# Values estimated by a neural network for materials that may not exist (not simulated directly)

Within ML-r2SCAN, quasi-harmonic to first order, Ca₃AgO₆ (space group Cmmm) is found to have a r2SCAN-calculated average linear thermal expansivity at T = 300 K of 11.4 ppm/°C.
Within ML-r2SCAN, quasi-harmonic to first order, Hg₆Co₅Nb₃Eu (space group Immm) is found to have a r2SCAN-calculated average linear thermal expansivity at T = 300 K of 14.4 ppm/°C.
Within ML-r2SCAN, quasi-harmonic to first order, La4Bi3 (space group I-43d) is found to have a r2SCAN-calculated average linear thermal expansivity at T = 300 K of 12.7 ppm/°C.
Within ML-r2SCAN, quasi-harmonic to first order, Si₇Ni₄B₃W (space group I4/mmm) is found to have a r2SCAN-calculated average linear thermal expansivity at T = 300 K of 7.9 ppm/°C.
Be₂Li₃Cl₄ (space group Cm) was studied in ML-r2SCAN, quasi-harmonic to first order, where its r2SCAN-calculated average linear thermal expansivity at T = 300 K equals 29.0 ppm/°C.
Within ML-r2SCAN, quasi-harmonic to first order, Co₃₁Mn₃₂ (space group Im3̄m) is found to have a r2SCAN-calculated average linear thermal expansivity at T = 300 K of 10.7 ppm/°C.
Ca15Mg3In2 (space group R3) was studied in ML-r2SCAN, quasi-harmonic to first order, where its r2SCAN-calculated average linear thermal expansivity at T = 300 K equals 18.6 ppm/°C.
Within ML-r2SCAN, quasi-harmonic to first order, VNb₁₄Ti (space group Pmmm) is found to have a r2SCAN-calculated average linear thermal expansivity at T = 300 K of 7.6 ppm/°C.
SnZnO₄ (space group Pmn2₁) was studied in ML-r2SCAN, quasi-harmonic to first order, where its r2SCAN-calculated average linear thermal expansivity at T = 300 K equals 5.7 ppm/°C.
AuGe (space group P6₃/mmc) was studied in ML-DFT (r2SCAN), where its direction-averaged coefficient of linear thermal expansion (CLTE) at 300 K equals 17.7 ppm/°C.
Within ML-r2SCAN, quasi-harmonic to first order, MoTi₂C (space group P6₃/mmc) is found to have a r2SCAN-calculated average linear thermal expansivity at T = 300 K of 5.9 ppm/°C.
Within ML-r2SCAN+rVV10, quasi-harmonic to first order, Ba2SrTa3V6Ge12 (space group I-4m2) is found to have a r2SCAN-calculated average linear thermal expansivity at T = 300 K of 10.1 ppm/°C.